crystal; symmetry; theory; absorptance averaged over the solar spectrum in the opaque limit [%]
Zr₂FeZnIn; P4/mmm; ML-r2SCAN; 44.5